Every entry in this file is a machine-learned estimate of what the listed functional would return, not a calculated or measured result. Some random noise has been added.

If you need the work of adhesion (energy per area to part the interface into relaxed surfaces, leaving the impurity where the energy is lower) for Ce(111) on rock salt-type ZrC(001) with 1.3e15 atoms/cm² of O where the two meet (remark: not checked against measurements), ML-r2SCAN gives 1.0 J/m2.
For the defect binding energy (pair and separate parts all uncharged, positive means bound) of a defect pair in Si (Fd-3m) with the B_i defect next to Ba substituting for Si, ML-HSE06 yields 3.70 eV.
Next is TiAl(101)/CrB-type TaB(111) with S at a coverage of 0.29 ML between film and substrate (remark: not checked against measurements), where ML-r2SCAN puts the relaxed adhesion energy (work per area to split the interface, minimized over which surface keeps the impurity) at 1.8 J/m2.
ML-r2SCAN+rVV10 work of separation (relaxed, with the impurity staying on whichever surface gives the lower energy) for the Co(0001)/X1 oxyorthosilicate-type La2SiO5(100) boundary decorated with C at 4.8 atoms per nm² (remark: this method failed a lab check: a work of adhesion's change between two substrates): 1.1 J/m2.
The value we adopt for the ML-HSE06 sequential binding energy (energy with which the preformed neutral cluster holds one further neutral interstitial) of a single Ta interstitial bound to a monovacancy with four Al substituted in its first shell in germanium is 2.2 eV.
The defect binding energy (pair and separate parts all uncharged, positive means bound) obtained with ML-HSE06 for the first-neighbour pair formed by one vanadium atom in an interstitial position and a single Re atom replacing Ge in SiGe, ordered as zinc blende (the real alloy is random) is 2.07 eV.
As for a vacancy decorated with two Sb on adjacent substitutional sites in Si (Fd-3m) after capturing the Co_i defect, the capture energy (drop in energy on adding one neutral interstitial to the neutral cluster) with ML-HSE06 comes out at 2.79 eV.
This section concerns interstitial Mn at the SiGe(001) face beneath a layer of NiAs (remark: an idealized interface), whose interface segregation energy in ML-r2SCAN is -2.1 eV.
For one Al atom in place of a host Si atom placed at the Sc5Si3-on-SiGe(001) interface (remark: an idealized interface), ML-r2SCAN gives the interface segregation energy as -1.0 eV.
When interstitial Mn at the interface between ZrGe2 and Ge(001) (remark: an idealized interface) is treated with ML-r2SCAN, the segregation energy (minimum dopant energy over interface sites minus its energy within the semiconductor) is about -3.3 eV.
Based on ML-r2SCAN, the energy of segregation (dopant at the optimal interface site minus dopant in the semiconductor) for an extra Ag atom between lattice sites at the interface of SiGe(110) with an overlayer of TaB2 (AlB2 type) (remark: an idealized interface) is estimated at -1.6 eV.
